Estimates, from a fitted model

Columns: ML-estimated bandgap [eV]; ML-estimated coefficient of thermal conductivity [W/(m K)]
Sn0.16Mg0.84Se: 2.4, 1.14
Ag2Ga2SiS6: 3.1, 0.63
K9BSb4: 1.3, 0.95
Mg3In2O6: 4.1, 9.6
BaBiTe2.9S0.1: 0.36, 0.53
Li2SBr6: 2.3, 0.88
LiLaLuNO5: 3.3, 1.56
Ba3Ho2P4S15.3Se0.7: 3.1, 0.86
Ba2CdTe0.9Se0.1O6: 3.3, 2.84
InAgSO: 1.8, 1.51
Ba4Ga4GeTe12: 0.9, 0.63
Si0.98Sn0.02: 1.0, 45.1
NaLiZrS3: 2.6, 1.55
SrZnSe2: 2.6, 1.25
BaLi2SiS4: 4.2, 1.95
Zn0.8Sr0.2O: 3.3, 3.68
AgMgN: 1.2, 4.41
CuAl0.17Ga0.83Te2: 1.4, 4.18
Li2Ga2SiSe6: 3.1, 1.81
Si0.8Ge0.2C: 2.8, 128
Lu2FeTe4: 0.62, 1.28
Bi0.04Si0.96: 0.71, 23.7
Zn0.9Ga0.02P0.1Se0.98: 2.3, 2.84
CeLa2NiO6: 2.2, 2.71